Estimates for ideal, clean interfaces

crystal, functional, work of separation [J/m2]
I4/m Ba2CaWO6(112) on Pnma LaYO3(100), ML-predicted r²SCAN+rVV10, 2.29
AgAlSe2 (110) with a CaMg2Bi2 (0001) overlayer, ML-predicted r²SCAN+rVV10, 0.72